InNb6Te3Se5 (space group P-6, hexagonal), (11-21) slab
functional: ML-RPBE
ΔE_CO* (RPBE): -1.66 eV

CoBe5 (space group F-43m, cubic), (100) slab
functional: ML-r²SCAN
r²SCAN ΔE_ads(C): 1.87 eV

PbPt2Te3 (space group P-3m1), (01-12) surface
functional: ML-RPBE
H adsorption energy (RPBE): 0.10 eV

PdTa2 (space group I4/mmm, tetragonal), (103) slab
functional: an ML model of the study of adsorption in HSE06+D4 (starting from r²SCAN's structures)
H* adsorption energy ΔE_ads (hybrid DFT, HSE06+D4): -1.18 eV

Mo3Ge2C2 (space group P-3m1), (0001) surface
functional: ML-r²SCAN
r²SCAN ΔE_ads(F): -0.22 eV

Ba6Ca2Y2Zn2O13 (space group C2/m, monoclinic), (010) slab
functional: an ML model of the study of adsorption in HSE06+D4 (starting from r²SCAN's structures)
adsorption energy E_ads of H2O calculated using HSE06 with the D4 dispersion correction: -1.03 eV

Mn5P3 (space group I4/mcm, tetragonal), (102) slab
functional: ML-RPBE
H adsorption energy (RPBE): -0.52 eV

KOs2O8 (space group P-1, triclinic), (120) slab
functional: ML-RPBE
ΔE_CH3* (RPBE): 0.54 eV

MnTiBr4 (space group Cmmm, orthorhombic), (100) slab
functional: ML-RPBE
ΔE_CO* (RPBE): -0.19 eV

dititanium carbide (space group P-3m1, trigonal), (0001) slab
functional: ML-RPBE
N adsorption energy (RPBE): -2.60 eV

Pu7Ta2GaCo14 (space group Fd-3m, cubic), (110) slab
functional: an ML model of the study of adsorption in HSE06+D4 (starting from r²SCAN's structures)
adsorption energy E_ads of CO calculated using HSE06 with the D4 dispersion correction: -2.64 eV

Cu3Os (space group Pm-3m, cubic), (111) slab
functional: ML-BEEF-vdW, on RPBE's structures
O adsorption energy (BEEF-vdW): 0.09 eV